compound  symmetry  system  functional  remark  ionisation energy [eV]
monoclinic sulfur trioxide  P2_1/c, monoclinic  (10-2) facet  ML-r2SCAN  -  9.8
monoclinic Al2Hg3Se6  C2, monoclinic  (20-1) facet  ML-r2SCAN  -  5.9
LuHf2ON3  Cmcm  (041) surface  ML-r2SCAN  -  4.7
rhombohedral Cu2Sn8Li3Si4I2Cl3  R-3m, rhombohedral  (0001) facet  ML-r2SCAN+rVV10  -  4.9
rhombohedral Fe3CoZn2O8  R3m, rhombohedral  (01-18) facet  ML-r2SCAN+U  -  5.5
ReI3  R-3m  (11-20) surface  ML-r2SCAN  -  5.9
cubic NiGe2F6  Pa-3, cubic  (100) facet  ML-r2SCAN  -  7.2
rhombohedral potassium niobate  R-3, rhombohedral  (0001) facet  ML-r2SCAN+rVV10  -  4.2
monoclinic GaHgCaRbS4  Pc, monoclinic  (010) facet  ML-PBEsol  -  5.3
Ba3Si3O6(LuO3)2  P31m  (0001) surface  ML-r2SCAN  -  4.3
trigonal Cr3H3SiGeO6  P-3, trigonal  (0001) facet  ML-r2SCAN+U+rVV10  -  5.6
Li3AlHfO5  Cm  (11-3) surface  ML-r2SCAN  -  5.7
orthorhombic ordered VIn0.6Ga0.4O4  Immm, orthorhombic  (103) facet  ML-r2SCAN  -  7.4
La2MgO2Se2  Ibam  (100) surface  ML-r2SCAN  -  4.8
monoclinic ScTb7O12  C2/c, monoclinic  (11-1) facet  ML-r2SCAN  4f levels left out  5.6
tetragonal AlBe2CuTe4  I-42m, tetragonal  (114) facet  ML-r2SCAN+rVV10  -  5.2
triclinic NbSe2Br2  P-1, triclinic  (001) facet  ML-r2SCAN+rVV10  -  5.5
BeCd3Ga2Se4S3  P-1  (110) surface  ML-r2SCAN  -  6.2
orthorhombic SnTm2S5  Imm2, orthorhombic  (001) facet  ML-r2SCAN+rVV10  4f levels left out  6.8
monoclinic As2SeS2  P2_1/c, monoclinic  (100) facet  ML-r2SCAN+rVV10  -  5.7
tetragonal PtLa2O5  P4_2/m, tetragonal  (100) facet  ML-r2SCAN  -  4.2
Ga2ZnO4  Pnma  (210) surface  ML-r2SCAN+rVV10  -  6.9
monoclinic Cs2RbCoC6N6  P2_1/c, monoclinic  (20-1) facet  ML-r2SCAN  -  7.2
orthorhombic Ga5Sb3Te3  I2_12_12_1, orthorhombic  (210) facet  ML-r2SCAN+rVV10  -  5.1